Estimates for ideal, clean interfaces

formula  theory  remark  W_sep [J/m2]
P63/mmc MoS2(0001) on R-3 MgTiO3(0001)  ML-estimated r2SCAN+rVV10  -  0.4
rock-salt InTe (100)/cubic ScF3 (110) stack  ML-estimated r2SCAN+rVV10  this method failed a lab check: work of separation  0.3
P6/mmm YCu5(0001) on P6222 NbGe2(0001)  ML-estimated r2SCAN+rVV10  -  3.5
B27-TiB (001)/hcp Er (0001) stack  ML-estimated r2SCAN+rVV10  -  3.7
fcc Pb (111)/cubic ScNiSb (110) stack  ML-estimated r2SCAN+rVV10  this method failed a lab check: work of separation  1.3
cubic YIr2 (100)/orthorhombic GeAsSe (001) stack  ML-estimated r2SCAN+rVV10  this method failed a lab check: work of separation  2.1
orthorhombic V6Si5 (110)/orthorhombic Li2PdO2 (001) stack  ML-estimated r2SCAN+rVV10  this method failed a lab check: work of separation  1.2
fcc Ag (100)/tetragonal V3B2 (201) stack  ML-estimated r2SCAN+rVV10  -  2.8